Q: What does ML-DFT (r2SCAN) give for LiLaTbNi2 (R-3m) (remark: 4f levels left out)?
A: The predicted E_gap is 0.00 eV.

Task: estimate the ML model of a dielectric-dependent hybrid+SOC result for the Ba0.5Sr0.5Ti0.5Ge0.5O3/KNb0.5Ta0.5O3 interface, strained to K0.5Ag0.5TaO3 (001) (remark: this method failed a lab check).
Answer: valence band offset of the first layer with respect to the second layer 0.24 eV

Q: What does ML-DFT (r2SCAN) give for MgZnSrVSbO8 (P21, monoclinic)?
A: The elastic shear modulus is 43.3 GPa.

Task: estimate the ML-DFT (r2SCAN) result for Ti9FeMo2Rh6 (Cmcm, orthorhombic).
Answer: ΔH_f -0.67 eV/atom

Task: estimate the ML-DFT (r2SCAN) result for Sr4CuNi3Pd4 (C2/m, monoclinic).
Answer: predicted E_gap 0.00 eV

Task: estimate the ML-DFT (r2SCAN) result for LuGaO3 (P63cm, hexagonal).
Answer: static relative permittivity 12.2

Task: estimate the ML-DD-RSH-CAM result for a Nb-for-La substitution (NbLa) in LaOF (R-3m, rhombohedral) (remark: further charges may be stable).
Answer: trap level E_t − E_v (0/-) 6.23 eV

Task: estimate the ML-DFT (r2SCAN) result for Hf2Cu on SiGe(001).
Answer: interfacial energy -0.19 J/m²

Task: estimate the ML-DFT (r2SCAN) result for Mg6Sn7O20 (P-1, triclinic).
Answer: bulk modulus K 148 GPa

Task: estimate the ML-r²SCAN with HSE06 band edges result for the ZrZn/AlAs(110) metal-semiconductor junction (remark: this method failed a lab check).
Answer: E_c − E_F at the interface 0.65 eV

Task: estimate the ML-r²SCAN+rVV10 result for amorphous Se-Ge-S (14 at.% Ge and 9 at.% S, balance Se) (remark: a learned potential made the glass).
Answer: E_form -0.04 eV/atom

Task: estimate the ML-DFT (r2SCAN) result for amorphous Si70Mg23Zr7 oxide (remark: a learned potential made the glass).
Answer: low-frequency dielectric constant 5.87

Q: What does an ML model of a dielectric-dependent hybrid+SOC give for Ba0.5Pb0.5SnO3/CaSnO3 on SrTiO3(001) (remark: this method failed a lab check)?
A: The conduction band offset of the second layer with respect to the first layer is 1.01 eV.

Task: estimate the ML-DFT (r2SCAN) result for In3BrF2 (Pn-3m, cubic) (at T = 300 K).
Answer: lattice thermal conductivity without isotope scattering 0.54 W m⁻¹ K⁻¹

Q: What does ML-r²SCAN with HSE06 band edges give for Ni3Sn4 on GaAs(110) (remark: this method failed a lab check)?
A: The E_c − E_F at the interface is 0.73 eV.

Q: What does ML-DFT (r2SCAN) give for Er4Ni3Ir (Pmm2, orthorhombic)?
A: The room-temperature resistivity is 29.6 μΩ·cm.